# Predictions of a model fitted to DFT for real and hypothetical materials (not calculations)

ML-r2SCAN+rVV10 predicts that ordered Hg₀.₄Zn₀.₆S (#44) has a m_h* of 0.79 m_e.
ML-r²SCAN gives CaMg2N2 (I4/mmm) a m_h* of 0.95 m_e.